{"formula": "Mo3Ga/HfO2 gate stack, with 7 O/nm² at the interface", "xc": "ML-DFT-r2SCAN", "remark": "a learned potential made the glass; this method failed a lab check", "Φm,eff [eV]": 4.56}
{"formula": "triclinic Lu3CoTe6", "sg": "P-1, #2", "case": "Co-site vacancy (V_Co)", "xc": "ML-r2SCAN with HSE06 band edges", "remark": "further charges may be stable", "transition level ε(1+/0) measured from the VBM [eV]": 0.11}
{"formula": "tetragonal Sr4Hf6Zn2InPd2", "sg": "P4/mmm, #123", "case": "neutral Hf-site vacancy (V_Hf), Hf-rich", "xc": "ML-DFT-r2SCAN", "E_f [eV]": 1.89}
{"formula": "TiSe2 contact to ML SnS2", "xc": "ML-r2SCAN+rVV10", "work of separation without relaxation [J/m²]": 0.24}